Approximate values: calculated results with some random noise added.

Result for an Al0.1875Ga0.8125N/In0.3125Al0.6875N heterostructure (substrate: GaN(0001)) (remark: this method failed a lab check: barrier for holes), approximate HSE06+SOC level, hole barrier from Al0.1875Ga0.8125N into In0.3125Al0.6875N: about -0.1 eV.
What does approximate dielectric-dependent hybrid+SOC give for the hole barrier from LaScO3 into PbSnO3 of a LaScO3/PbSnO3 heterostructure (substrate: PrScO3(001))? about -0.73 eV.
The hole barrier from Hg0.4375Cd0.5625S into CdS0.625Se0.375 that approximate HSE06+SOC assigns to Hg0.4375Cd0.5625S/CdS0.625Se0.375 on InP(001) is about 0.3 eV.
What does approximate HSE06+SOC give for the hole barrier from Al0.75Ga0.25Sb into In0.75Ga0.25As of Al0.75Ga0.25Sb/In0.75Ga0.25As on AlP0.0625Sb0.9375(001)? about 0.22 eV.
For a system consisting of an Al0.75Ga0.25P/Al0.4375Ga0.5625P heterostructure (substrate: GaP(001)), the approximate HSE06+SOC hole barrier from Al0.75Ga0.25P into Al0.4375Ga0.5625P is -0.1 eV.
The entry for a CaZrO3/Ba0.5Ca0.5HfO3 heterostructure (substrate: CaZrO3(001)) records the approximate dielectric-dependent hybrid+SOC hole barrier from CaZrO3 into Ba0.5Ca0.5HfO3 as 0.1 eV.
For an InAs/AlAs0.25Sb0.75 heterostructure (substrate: AlAs0.25Sb0.75(001)), the hole barrier from InAs into AlAs0.25Sb0.75 at the approximate HSE06+SOC level of theory is 0.1 eV.
This section concerns a GaAs/In0.5Ga0.5As0.9375P0.0625 heterostructure (substrate: GaAs(001)), whose hole barrier from GaAs into In0.5Ga0.5As0.9375P0.0625 in approximate HSE06+SOC is about -0.32 eV.
The hole barrier from β-Al0.25Ga1.75O3 into β-AlIn0.25Ga0.75O3 that approximate dielectric-dependent hybrid+SOC assigns to a β-Al0.25Ga1.75O3/β-AlIn0.25Ga0.75O3 heterostructure (substrate: β-Ga2O3(010)) (remark: this method failed a lab check: barrier for holes) is 0.12 eV.
Based on approximate HSE06+SOC, the hole barrier from In0.5Al0.5As into In0.875Al0.125As0.3125P0.6875 for an In0.5Al0.5As/In0.875Al0.125As0.3125P0.6875 heterostructure (substrate: In0.375Al0.625As(001)) is estimated at about 0.0 eV.
The approximate dielectric-dependent hybrid+SOC prediction for the hole barrier from KTa0.75Nb0.25O3 into NaNbO3 of a KTa0.75Nb0.25O3/NaNbO3 heterostructure (substrate: SrTiO3(001)) is about 0.02 eV.
Method: approximate HSE06+SOC; property: hole barrier from Zn0.5625Mg0.4375S0.6875Te0.3125 into Zn0.4375Mg0.5625S0.375Se0.625; structure: Zn0.5625Mg0.4375S0.6875Te0.3125/Zn0.4375Mg0.5625S0.375Se0.625 on ZnSe(110); value: about 0.9 eV.
The short answer is that the approximate HSE06+SOC hole barrier from CdS0.5Se0.125Te0.375 into CdSe for a CdS0.5Se0.125Te0.375/CdSe heterostructure (substrate: Hg0.25Zn0.75Te(001)) is 0.18 eV.
The approximate HSE06+SOC functional places the hole barrier from In0.4375Ga0.5625As0.5625Sb0.4375 into In0.0625Al0.9375Sb for an In0.4375Ga0.5625As0.5625Sb0.4375/In0.0625Al0.9375Sb heterostructure (substrate: GaSb(001)) at 0.0 eV.
For reference, the approximate dielectric-dependent hybrid+SOC hole barrier from Sr0.5Pb0.5Sn0.5Ti0.5O3 into KTaO3 for Sr0.5Pb0.5Sn0.5Ti0.5O3/KTaO3 on KTaO3(001) is about 1.03 eV.
The hole barrier from In0.625Ga0.375As0.0625P0.9375 into AlAs that approximate HSE06+SOC assigns to In0.625Ga0.375As0.0625P0.9375/AlAs on AlAs(001) is 0.12 eV.
